Estimated by a model fitted to DFT

| formula | method | work of separation [J/m²] |
|---|---|---|
| orthorhombic Y3Ge5(001) with a cubic Ir(100) overlayer | ML-r2SCAN+rVV10 | 4.47 |